Estimated by a model fitted to DFT

With surrogate r²SCAN+rVV10, we obtain for YPt3 (100) (Pm-3m)/HfSe3 (001) (P21/m) (remark: this method failed a lab check: work of separation) a work per unit area to separate the interface into two free surfaces of 1.5 J m-2.

With surrogate r²SCAN+rVV10, we obtain for Ce(111) on WSi2(101) (molybdenum disilicide structure) (remark: this method has passed no lab check, and failed one on pairs that react) a reversible work per unit area to separate the interface into two free surfaces of 3.25 J m-2.

Calculations on Pt6Si5 (001) (P21/m)/Pd7Se4 (110) (P21212) with surrogate r²SCAN+rVV10 yield a work per unit area to separate the interface into two free surfaces of 2.62 J m-2.

Calculations on NaInSe2 (01-12) (R-3m)/BaS3 (100) (P-421m) with surrogate r²SCAN+rVV10 yield a work per unit area to separate the interface into two free surfaces of 0.5 J m-2.

With surrogate r²SCAN+rVV10, we obtain for Sb2Te (0001) (P-3m1)/NdGa2 (0001) (P6/mmm) a work per unit area to separate the interface into two free surfaces of 2.04 J m-2.

Calculations on MgPd (100) (Pm-3m)/FeRh (100) (Pm-3m) with surrogate r²SCAN+rVV10 yield a work per unit area to separate the interface into two free surfaces of 3.62 J m-2.

Calculations on Cu (110) (Fm-3m)/BaTiO3 (11-20) (R3m) with surrogate r²SCAN+rVV10 (remark: this method failed a lab check: work of separation) yield a work per unit area to separate the interface into two free surfaces of 1.03 J m-2.

Calculations on Nb3Pt (110) (Pm-3n)/Zn (0001) (P63/mmc) with surrogate r²SCAN+rVV10 yield a work per unit area to separate the interface into two free surfaces of 3.37 J m-2.

Calculations on P21/c Co2Al9(101) on Fm-3m AcH2(111) with surrogate r²SCAN+rVV10 yield a work per unit area to separate the interface into two free surfaces of 1.67 J m-2.

Calculations on Ca2Nb2O7 (110) (Fd-3m)/HfSe3 (10-1) (P21/m) with surrogate r²SCAN+rVV10 yield a work per unit area to separate the interface into two free surfaces of 0.68 J m-2.

Calculations on V3B2 (100) (P4/mbm)/SrCN2 (11-20) (R-3m) with surrogate r²SCAN+rVV10 (remark: this method failed a lab check: work of separation) yield a work per unit area to separate the interface into two free surfaces of 1.63 J m-2.

With surrogate r²SCAN+rVV10, we obtain for LaSe (100) (Fm-3m)/BeO2H2 (011) (P212121) (remark: this method failed a lab check: work of separation) a work per unit area to separate the interface into two free surfaces of 0.79 J m-2.

Calculations on WB2 (0001) (P63/mmc)/Ta2AlC (0001) (P63/mmc) with surrogate r²SCAN+rVV10 yield a work per unit area to separate the interface into two free surfaces of 6.82 J m-2.

Calculations on Mo (110) (Im-3m)/Cs2TeBr6 (111) (Fm-3m) with surrogate r²SCAN+rVV10 (remark: this method failed a lab check: work of separation) yield a work per unit area to separate the interface into two free surfaces of 1.34 J m-2.

With surrogate r²SCAN+rVV10, we obtain for ZnF2 (110) (P42/mnm)/CdF2 (110) (Fm-3m) a work per unit area to separate the interface into two free surfaces of 0.8 J m-2.

Calculations on NbN (10-11) (P-6m2)/LaPd3 (111) (Pm-3m) with surrogate r²SCAN+rVV10 yield a work per unit area to separate the interface into two free surfaces of 2.83 J m-2.

With surrogate r²SCAN+rVV10, we obtain for ZrO2 (100) (P42/nmc)/Fe2O3 (01-12) (R-3c) a work per unit area to separate the interface into two free surfaces of 1.87 J m-2.

Calculations on CuAlS2 (110) (I-42d)/KCl (110) (Fm-3m) with surrogate r²SCAN+rVV10 yield a work per unit area to separate the interface into two free surfaces of 0.46 J m-2.

With surrogate r²SCAN+rVV10, we obtain for YIr2 (110) (Fd-3m)/Ca2Ga2O5 (010) (Ima2) (remark: this method failed a lab check: work of separation) a work per unit area to separate the interface into two free surfaces of 2.83 J m-2.

Calculations on ZrTe (10-11) (P-6m2)/CoGe (100) (C2/m) with surrogate r²SCAN+rVV10 yield a work per unit area to separate the interface into two free surfaces of 2.61 J m-2.

With surrogate r²SCAN+rVV10, we obtain for Pt2Ge (10-10) (P-62m)/SrMg (110) (Pm-3m) a work per unit area to separate the interface into two free surfaces of 2.93 J m-2.

Calculations on Y4C5 (110) (Pbam)/FePt (100) (P4/mmm) with surrogate r²SCAN+rVV10 yield a work per unit area to separate the interface into two free surfaces of 2.96 J m-2.

Calculations on AgMg(110) on Sr-ended SrHfO3(101) (orthorhombic perovskite structure) with surrogate r²SCAN+rVV10 (remark: this method failed a lab check: a work of adhesion's change between two substrates) yield a reversible work per unit area to separate the interface into two free surfaces of 0.74 J m-2.

With surrogate r²SCAN+rVV10, we obtain for Pm-3m TiTc(100) on Cmcm TaB(111) a work per unit area to separate the interface into two free surfaces of 5.6 J m-2.

Calculations on VN (100) (Fm-3m)/Mo3B2 (201) (P4/mbm) with surrogate r²SCAN+rVV10 yield a work per unit area to separate the interface into two free surfaces of 2.67 J m-2.

With surrogate r²SCAN+rVV10, we obtain for In (101) (I4/mmm)/NbAs2 (10-1) (C2/m) a work per unit area to separate the interface into two free surfaces of 1.25 J m-2.

With surrogate r²SCAN+rVV10, we obtain for I41md TaP(103) on Fm-3m Ir2P(100) a work per unit area to separate the interface into two free surfaces of 4.51 J m-2.

Calculations on Pbam PbZrO3(001) on Ima2 Ba2In2O5(100) with surrogate r²SCAN+rVV10 yield a work per unit area to separate the interface into two free surfaces of 2.06 J m-2.

Calculations on P-6m2 LiPd(10-10) on P-421c Pd4S(110) with surrogate r²SCAN+rVV10 yield a work per unit area to separate the interface into two free surfaces of 3.01 J m-2.

Calculations on CdCl2 (0001) (R-3m)/Ag3PSe4 (010) (Pmn21) with surrogate r²SCAN+rVV10 yield a work per unit area to separate the interface into two free surfaces of 0.22 J m-2.

With surrogate r²SCAN+rVV10, we obtain for Ti3Se4 (10-10) (P63/m)/Lu2Ti2O7 (110) (Fd-3m) (remark: this method failed a lab check: work of separation) a work per unit area to separate the interface into two free surfaces of 1.6 J m-2.

Calculations on F-43m CdS(100) on R-3m NaInSe2(10-14) with surrogate r²SCAN+rVV10 yield a work per unit area to separate the interface into two free surfaces of 0.65 J m-2.